Surrogate-model predictions

{"formula": "3C-SiC", "case": "O_i-Mg_Si associate", "xc": "estimated HSE06", "binding energy (positive if they attract) (Fermi level at mid-gap) [eV]": 1.2}
{"formula": "2H-WS2", "sg": "P63/mmc", "case": "O_S-In_W associate", "xc": "ML-HSE06", "remark": "shallow levels aren't counted", "transition level below conduction band (-1/-2) [eV]": 0.94}